Surrogate-model predictions

estimated r²SCAN+rVV10 gives P6/mmm YB2(10-11) on P63mc CdS(11-20) (remark: this method failed a lab check: work of separation) a work of separation of 1.8 J/m².

estimated r²SCAN+rVV10 gives P4/mmm TiAl(101) on R-3m KNdS2(10-11) (remark: this method failed a lab check: work of separation) a work of separation of 1 J/m².

estimated r²SCAN+rVV10 predicts that Pnnm NiSb2(010) on Fd-3m YIr2(111) has a work of separation of 2.3 J/m².

estimated r²SCAN+rVV10 predicts that P63/mmc RhTe(10-10) on Pnnm Pd2B(110) has a work of separation of 1.5 J/m².

estimated r²SCAN+rVV10 gives Ti3Al(10-10)/SrMg2N2(10-11) (remark: this method failed a lab check: work of separation) a work of separation of 2.1 J/m².

estimated r²SCAN+rVV10 gives Y3Ge5(010)/BaAg5(11-21) a work of separation of 1.5 J/m².

estimated r²SCAN+rVV10 gives RuAl(100)/MoO3(100) (remark: this method failed a lab check: work of separation) a work of separation of 2 J/m².

estimated r²SCAN+rVV10 predicts that Bi(0001)/CoSi2(110) has a work of separation of 1.1 J/m².

estimated r²SCAN+rVV10 predicts that CuPd(110) on OsO2(101) (rutile structure) (remark: this method has passed no lab check, and failed one on pairs that react) has a work of separation of 2 J/m².

estimated r²SCAN+rVV10 gives P6/mmm HfB2(0001) on P6/mmm LaGa2(10-11) a work of separation of 3.2 J/m².

estimated r²SCAN+rVV10 predicts that P63/mmc Be(0001) on Fm-3m HoS(100) has a work of separation of 1.6 J/m².

estimated r²SCAN+rVV10 gives FeNi3(100)/YGe3(010) a work of separation of 4.1 J/m².

estimated r²SCAN+rVV10 gives BaAg2(011)/fcc Co(110) a work of separation of 1.9 J/m².

estimated r²SCAN+rVV10 predicts that Ru(0001) in contact with Ti-terminated CaTiO3(010) (orthorhombic perovskite type) (remark: this method failed a lab check: a work of adhesion's change between two substrates) has a work of separation of 1.8 J/m².

estimated r²SCAN+rVV10 predicts that Cu2HgSiS4(010)/MgF2(110) has a work of separation of 0.5 J/m².

estimated r²SCAN+rVV10 gives TaC(100)/TiGe2(111) a work of separation of 1.4 J/m².

estimated r²SCAN+rVV10 predicts that Tl(10-10)/HoTl(110) has a work of separation of 1.3 J/m².

estimated r²SCAN+rVV10 gives Ca2GeO4(100)/B(11-20) a work of separation of 3 J/m².

estimated r²SCAN+rVV10 gives SrMg(100)/cubic CdS(100) (remark: this method failed a lab check: work of separation) a work of separation of 2.5 J/m².

estimated r²SCAN+rVV10 gives Ag3Sn(001)/Ni2Si(001) a work of separation of 2.6 J/m².

estimated r²SCAN+rVV10 predicts that Pm-3m ZrRh3(100) on Pm-3m VRh3(110) has a work of separation of 5.3 J/m².

estimated r²SCAN+rVV10 gives Pm-3m BaSnO3(110) on Pnma LaLuO3(001) a work of separation of 3 J/m².

estimated r²SCAN+rVV10 gives Co(0001) in contact with Ni2B(112) (CuAl2 type) (remark: this method has passed no lab check, and failed one on pairs that react) a work of separation of 4.1 J/m².

estimated r²SCAN+rVV10 gives Ta3S2(010)/HfGe2(001) a work of separation of 0.7 J/m².